Machine-learned estimates follow: all values approximate what the named method would give, and none is a calculation or measurement. Some random noise has been added.

Question: For NiAl(110) bonded to NiSi(111) (MnP structure) with N at a dose of 7.9e14 cm^-2 in between (remark: not checked against measurements), what is the work of separation in ML-estimated r2SCAN? Answer: 2.05 J/m2.
The ML-estimated HSE06 value of the defect-defect binding energy for Li occupying one Ge site and a single S interstitial in adjacent positions in the germanium lattice (remark: all defects neutral) is about 2.01 eV.
Density functional theory with ML-estimated HSE06 puts the binding energy (energy released when two neutral defects form a neutral pair) for substitutional Pt on the Ca site adjacent to Cl at a site normally held by F in CaF2 (Fm-3m) at 0.9 eV.
Next is the nearest-neighbour pair of F at a site normally held by O and Cl occupying one O site in bixbyite In2O3 (remark: all defects neutral), where ML-estimated HSE06 puts the defect-defect binding energy at -0.22 eV.
Density functional theory with ML-estimated HSE06 puts the defect-pair binding energy (all species neutral, positive for attraction) for the nearest-neighbour configuration of a single Sb atom replacing Ti and H at a site normally held by O in rutile TiO2 at 2.04 eV.
The predicted best-site segregation energy for the Te-on-Si substitution at the interface that Si(111) forms with Mo3Ge (remark: an idealized interface), using ML-estimated r2SCAN, is -1.48 eV.
System: one N atom in place of a host Ge atom at the interface of Ge(111) with an overlayer of Zr2Rh (remark: an idealized interface); functional: ML-estimated r2SCAN; bulk-to-interface segregation energy: -2.9 eV.
According to ML-estimated HSE06, the interstitial trapping energy (energy before capture minus energy after, neutral charge states throughout) for a single Ru interstitial bound to the C4V cluster in silicon equals about 1.25 eV.
Checked the ML-estimated r2SCAN interface segregation energy (lowest-energy interface site minus semiconductor bulk site) for the Cu interstitial at the buried interface of TiSi (FeB type)-covered SiGe(110) (remark: an idealized interface) and got -1.9 eV.
Based on ML-estimated r2SCAN, the bulk-to-interface segregation energy for substitutional Te on the Ge site placed at the Hf2Si (CuAl2 type)-on-Ge(001) interface (remark: an idealized interface) is estimated at -2.32 eV.
